A fitted model's guesses for known or invented materials:

## Pm-3m Sc3InN(111) on P63/mmc WSe2(0001)
ML-r2SCAN+rVV10 with HSE06 band edges results
remark: this method failed a lab check
electron barrier: 0.50 eV